# ML estimates for materials that may not exist (not calculations)

- Er2SrO4 in C2/m, #12, (100) slab: ML-r²SCAN (remark: 4f levels left out) ionization potential 3.93 eV
- Th2BaP2Se2 in I-4, #82, (110) slab: ML-r2SCAN+rVV10 ionization potential 4.64 eV
- NbHfN3 in P21/c, #14, (010) slab: ML-r²SCAN ionization potential 5.97 eV
- Bi2MgSr2 in Cmc21, #36, (100) slab: ML-r2SCAN+rVV10 ionization potential 3.98 eV
- TaCuAg2S4 in P-42m, #111, (111) slab: ML-r2SCAN+D4 ionization potential 5.29 eV
- Ta2TiUO10 in Fddd, #70, (001) slab: ML-r²SCAN ionization potential 8.52 eV
- Ag3SO4F in P-43m, #215, (111) slab: ML-r²SCAN ionization potential 6.23 eV
- Ga4SbP3 in I-42m, #121, (102) slab: ML-r²SCAN ionization potential 5.31 eV
- CaF2 in Pbca, #61, (121) slab: ML-r²SCAN ionization potential 8.32 eV
- CuO(MoO4) in Cc, (010) surface: ML-r2SCAN+U+rVV10 ionization potential 7.60 eV
- La2Sn2O7 in C2/m, (101) surface: ML-r2SCAN+rVV10 ionization potential 6.14 eV
- RuSeS in P213, (100) surface: ML-r2SCAN+rVV10 ionization potential 5.13 eV
- Zn4PbSiTeO10 in Pnma, #62, (301) slab: ML-r²SCAN ionization potential 6.14 eV
- La6As4Se15 in P-3, #147, (11-21) slab: ML-r2SCAN+rVV10 ionization potential 5.15 eV
- La5O2NS4 in C2/m, (201) surface: ML-r²SCAN ionization potential 4.62 eV
- TaRuNiO6 in Pmn21, #31, (010) slab: ML-r2SCAN+U ionization potential 6.77 eV
- SnIn2O5 in P21/m, #11, (001) slab: ML-r2SCAN+rVV10 ionization potential 7.35 eV
- Ca2KRbSb2 in P4mm, #99, (101) slab: ML-r²SCAN ionization potential 3.02 eV
- InYN2 in Pmc21, #26, (011) slab: ML-r²SCAN ionization potential 4.06 eV
- LiGe2N3 in Cmc21, #36, (110) slab: ML-r2SCAN+rVV10 ionization potential 5.96 eV
- AlInP2 in I-42d, #122, (110) slab: ML-r²SCAN ionization potential 5.78 eV
- TiZn2O4 in Imma, #74, (110) slab: ML-r²SCAN ionization potential 5.99 eV
- Hf6TlK2N9 in P-31m, #162, (0001) slab: ML-PBEsol ionization potential 1.60 eV
- USc6O12 in R-3, #148, (0001) slab: ML-r²SCAN ionization potential 6.76 eV